All values below are estimates from a machine-learned model of what the named method would give, not calculations or measurements. Some random noise has been added.

We report the ML-HSE06 hybrid DFT stepwise interstitial binding energy for a dopant-vacancy complex of composition Te3V in α-Ge after capturing an extra Hf atom between lattice sites (remark: all defects neutral) as 1.7 eV.
The ML-r2SCAN meta-GGA functional places the dopant segregation energy (best interface site relative to the semiconductor interior, negative if the interface is preferred) for the Hf3Ge2/Si (001) heterointerface hosting an extra Fe atom between lattice sites (remark: an idealized interface) at -2.3 eV.
[ML-HSE06 hybrid DFT] The trap binding energy (last interstitial only, all species neutral, positive if trapped) for the defect in Ge made by adding a single B interstitial to a vacancy whose nearest neighbours include two P is 4.6 eV.
Turning to a defect pair of an iron interstitial and hydrogen incorporated on the oxygen sublattice in rutile titania (P4_2/mnm, No. 136), the ML-HSE06 hybrid DFT binding energy (positive if they attract) (between neutral defects) amounts to about 2.12 eV.
